# Estimates from a network trained on simulations for materials that may not exist

* Sn (Fm-3m), (100) surface: ML-r2SCAN scalar surface stress ½ Tr f (positive if tensile) 0.5 N/m
* PdTi5S10 (001) (#2): ML-r2SCAN scalar surface stress ½ Tr f (positive if tensile) -0.2 N/m
* U3Al4In3Co5Os2 (0001) (#189): ML-r2SCAN scalar surface stress ½ Tr f (positive if tensile) 1.3 N/m
* CaAlO(NdO3) (#62), (110) surface plane: ML-r2SCAN scalar surface stress ½ Tr f (positive if tensile) 0.1 N/m
* Er7Zn8Sb7O8 (001) (#111): ML-r2SCAN scalar surface stress ½ Tr f (positive if tensile) -0.5 N/m
* Sr2Cs(SbO4)2 (C2/m), (001) surface: ML-r2SCAN scalar surface stress ½ Tr f (positive if tensile) 0.2 N/m
* Nb2PtSe7 (100) (#12): ML-r2SCAN+rVV10 scalar surface stress ½ Tr f (positive if tensile) 0.2 N/m
* Lu5In2Bi3O15 (Amm2), (001) surface: ML-r2SCAN scalar surface stress ½ Tr f (positive if tensile) 0.3 N/m
* NiNb(PO4)2 (11-1) (#12): ML-r2SCAN scalar surface stress ½ Tr f (positive if tensile) 0.7 N/m
* barium zinc oxide (111) (#63): ML-r2SCAN scalar surface stress ½ Tr f (positive if tensile) 0.3 N/m
* Ag3Hg (001) (#38): ML-r2SCAN scalar surface stress ½ Tr f (positive if tensile) 0.9 N/m
* CaBi2Sb2 (102) (#139): ML-r2SCAN scalar surface stress ½ Tr f (positive if tensile) 0.7 N/m
* CaZnFe(RuH4)2(H2) (P-1), (001) surface: ML-r2SCAN+U scalar surface stress ½ Tr f (positive if tensile) 0.4 N/m
* Y6RhBi2 (I41/acd), (001) surface: ML-r2SCAN scalar surface stress ½ Tr f (positive if tensile) 0.4 N/m
* tricalcium tellurate (100) (#206): ML-r2SCAN scalar surface stress ½ Tr f (positive if tensile) 0.2 N/m
* nickel (100) (#225): ML-r2SCAN scalar surface stress ½ Tr f (positive if tensile) 1.9 N/m
* IrOF2 (Pca21), (100) surface: ML-r2SCAN scalar surface stress ½ Tr f (positive if tensile) 0.1 N/m
* B2SbAs (001) (#122): ML-r2SCAN+rVV10 scalar surface stress ½ Tr f (positive if tensile) 1.8 N/m
* FeIr2P2 (P-3m1), (10-12) surface: ML-r2SCAN scalar surface stress ½ Tr f (positive if tensile) 1.9 N/m
* Y6Fe5Ni (Cmmm), (010) surface: ML-r2SCAN scalar surface stress ½ Tr f (positive if tensile) 1.0 N/m
* Pt4AlGe3 (20-1) (#6): ML-r2SCAN scalar surface stress ½ Tr f (positive if tensile) 1.3 N/m
* TaV2Ir (210) (#131): ML-r2SCAN scalar surface stress ½ Tr f (positive if tensile) 2.8 N/m
* ZnBe2N2 (0001) (#160): ML-r2SCAN scalar surface stress ½ Tr f (positive if tensile) 1.6 N/m
* ordered InSbSe1.5S1.5 (100) (#15): ML-r2SCAN+rVV10 scalar surface stress ½ Tr f (positive if tensile) 0.2 N/m
* Co2Ni2Zn (001) (#71): ML-r2SCAN scalar surface stress ½ Tr f (positive if tensile) 1.8 N/m
* FePtPd (0001) (#194): ML-r2SCAN scalar surface stress ½ Tr f (positive if tensile) 1.9 N/m
* Pb2NbN2(SeN3)2Cl (P21), (20-3) surface: ML-r2SCAN scalar surface stress ½ Tr f (positive if tensile) 0.1 N/m
* CaMn2B6 (011) (#71): ML-r2SCAN scalar surface stress ½ Tr f (positive if tensile) 1.3 N/m
* Ba5Cr2Ga6O20 (011) (#20): ML-r2SCAN scalar surface stress ½ Tr f (positive if tensile) 0.0 N/m
* Ta5Ti4SbC6 (P-3m1), (11-20) surface: ML-r2SCAN scalar surface stress ½ Tr f (positive if tensile) 2.7 N/m
* Pd3Au8 (R-3), (02-21) surface: ML-r2SCAN scalar surface stress ½ Tr f (positive if tensile) 2.4 N/m
* manganic fluoride (01-12) (#148): ML-r2SCAN+U scalar surface stress ½ Tr f (positive if tensile) 0.4 N/m